# A fitted model's guesses for real and hypothetical materials (not calculations)

[ML-r2SCAN+rVV10 with HSE06 band edges] rhombohedral Ga2O3(0001)/cubic SrF2(111) interface: conduction band lineup (Ga2O3 measured from SrF2) = -2.18 eV
[ML-r2SCAN meta-GGA] TiCaTeO6 (space group P-31c, No. 163): effective electron mass in the c direction = 7.7 m0
[ML-r2SCAN meta-GGA] Hf15S19 (space group P63/m, No. 176), neutral S monovacancy (V_{S}), S-rich: net moment change = 0.00 μ_B
[ML-r2SCAN meta-GGA] Cu2GeO4 (space group Cmc21, No. 36): highest Γ-point LO phonon wavenumber = 822 cm^-1
[ML-r2SCAN shifted to the HSE06 gap] HgKAgSiS4 (space group I-4, No. 82): ideal PCE at 0.5 μm absorber thickness (direct transitions only) = 6.7 %
[ML-r2SCAN meta-GGA] Zr2HfCa3O9 (space group P-3m1, No. 164): band gap Eg neglecting spin-orbit coupling (r2SCAN) = 4.13 eV
[ML-r2SCAN+U and HSE06] TaWNiO6 (space group P42nm, No. 102): ionic dielectric constant = 31.9
[ML-r2SCAN meta-GGA] CuZrSc (space group Fmmm, No. 69): lowest plasmon energy ħω_pl = 14.4 eV